Values estimated by a neural network

barium titanium sulfide (Ba2TiS4) in Pnma, Mn substitutional on Ti | ML-DFT-HSE06 (remark: further charges may be stable) | transition level above valence band (+1/0) 0.4 eV
barium indium rhodium oxide (Ba3InRhO6) in R-3c, interstitial O | ML-r2SCAN with HSE06 band edges (remark: further charges may be stable) | transition level above valence band (+1/0) 0.4 eV
AcVO2(SO3)2 in P21/c, Si on V's site | ML-DFT-HSE06 (remark: further charges may be stable) | transition level above valence band (+1/0) 1.2 eV
Sc2Er3PSe3S7 in P2_1/m, Ag substitutional on Se | ML-DFT-HSE06 (remark: further charges may be stable; 4f levels left out) | transition level above valence band (+1/0) 1.2 eV
K2BaTa2O7 in I4/mmm, O vacancy | ML-DD-RSH-CAM (remark: further charges may be stable) | transition level above valence band (+1/0) 4.9 eV
MoHoO4Br in Pmna, Sn substitutional on Ho | ML-r2SCAN with HSE06 band edges (remark: further charges may be stable; 4f levels left out) | transition level above valence band (+1/0) 1.3 eV
calcium gold oxide (CaAu2O4) in I4_1/a, Sb substitutional on Ca | ML-DFT-HSE06 (remark: further charges may be stable) | transition level above valence band (+1/0) 2.6 eV
NbAg3Se2S2 in Cmm2, Ag-on-Nb antisite | ML-DFT-HSE06 (remark: further charges may be stable) | transition level above valence band (+1/0) 0.1 eV
alphaII-oxovanadium(V) phosphate, F substitutional on O | ML-r2SCAN+rVV10 with HSE06 band edges (remark: further charges may be stable) | transition level above valence band (+1/0) 1.9 eV
strontium trisulfide in P-42_1m, F substitutional on S | ML-DFT-HSE06 (remark: further charges may be stable) | transition level above valence band (+1/0) 0.5 eV
ZnCu3F8 in P212121, O on F's site | ML-r2SCAN with HSE06 band edges (remark: further charges may be stable) | transition level above valence band (+1/0) 0.8 eV
ordered Cd0.2Zn0.8Se in I-4m2, Fe substitutional on Zn | ML-r2SCAN with HSE06 band edges (remark: further charges may be stable) | transition level above valence band (+1/0) 0.6 eV
AgCuCdSiS4 in I-4, V on Cu's site | ML-r2SCAN with HSE06 band edges (remark: further charges may be stable) | transition level above valence band (+1/0) 2.0 eV
rubidium dysprosium oxide (RbDyO2) in R-3m, F substitutional on O | ML-DFT-HSE06 (remark: further charges may be stable; 4f levels left out) | transition level above valence band (+1/0) 5.1 eV
calcium tin fluoride (CaSn2F6) in P-1, Sb substitutional on Sn | ML-DD-RSH-CAM (remark: further charges may be stable) | transition level above valence band (+1/0) 4.0 eV
Ga2O3 in Pbcn, Cr on Ga's site | ML-DFT-HSE06 (remark: further charges may be stable) | transition level above valence band (+1/0) 1.5 eV
scandium rhodium oxide (Sc3RhO6) in R-3, interstitial O | ML-r2SCAN with HSE06 band edges (remark: further charges may be stable) | transition level above valence band (+1/0) 0.6 eV
monocalcium gallate in Pna2_1, La substitutional on Ca | ML-r2SCAN with HSE06 band edges (remark: further charges may be stable) | transition level above valence band (+1/0) 4.8 eV
MoBiMgCs3Se5S3 in P-1, Mo-on-Bi antisite | ML-DFT-HSE06 (remark: further charges may be stable) | transition level above valence band (+1/0) 0.8 eV
CaTl2SiO4 in C222_1, B substitutional on O | ML-r2SCAN with HSE06 band edges (remark: further charges may be stable) | transition level above valence band (+1/0) 1.4 eV
Ca3TeS2 in P-3m1, interstitial Te | ML-r2SCAN with HSE06 band edges (remark: further charges may be stable) | transition level above valence band (+1/0) 0.3 eV
silver scandium aluminum oxide (Ag2ScAlO4) in P-3m1, Sc-on-Ag antisite | ML-DFT-HSE06 (remark: further charges may be stable) | transition level above valence band (+1/0) 2.3 eV
Sr3CaMg2Mo2O12 in R3, F on O's site | ML-r2SCAN with HSE06 band edges (remark: further charges may be stable) | transition level above valence band (+1/0) 3.1 eV
LuSbS4 in I4_1/amd, W substitutional on Sb | ML-r2SCAN with HSE06 band edges (remark: further charges may be stable) | transition level above valence band (+1/0) 1.6 eV
ZnSiN2 in Pna21, O on N's site | ML-r2SCAN with HSE06 band edges (remark: further charges may be stable) | transition level above valence band (+1/0) 4.6 eV
tungsten(IV) sulfide in R3m, interstitial W | ML-DD-RSH-CAM (remark: further charges may be stable) | transition level above valence band (+1/0) 1.1 eV
SiC in F-43m, P on C's site | ML-r2SCAN with HSE06 band edges (remark: further charges may be stable) | transition level above valence band (+1/0) 2.2 eV
scandium oxide chloride in Pmmn, Zr substitutional on Sc | ML-DFT-HSE06 (remark: further charges may be stable) | transition level above valence band (+1/0) 4.9 eV
calcium zirconium oxide (Ca2Zr3O8) in C2, F substitutional on O | ML-DFT-HSE06 (remark: further charges may be stable) | transition level above valence band (+1/0) 5.0 eV
roterbärite (PdCuBiSe3), Mg substitutional on Cu | ML-DFT-HSE06 (remark: further charges may be stable) | transition level above valence band (+1/0) 1.0 eV
calcium palladium oxide (Ca2PdO4) in Pbam, Tm substitutional on Ca | ML-r2SCAN with HSE06 band edges (remark: further charges may be stable; 4f levels left out) | transition level above valence band (+1/0) 1.7 eV
SiBrCl2 in P21/c, interstitial H | ML-r2SCAN with HSE06 band edges (remark: further charges may be stable) | transition level above valence band (+1/0) 2.5 eV